Machine-learning estimates, not calculations

At the ML-predicted r2SCAN+rVV10 level, orthorhombic AuSn4(001) deposited on cubic LaSn3(111) shows a work of separation W_sep of 1.23 J/m^2.
According to ML-predicted r2SCAN+rVV10, F-43m ZnS(111)B on P-3m1 Tm2O2S(0001) has a work of separation W_sep of 0.48 J/m^2.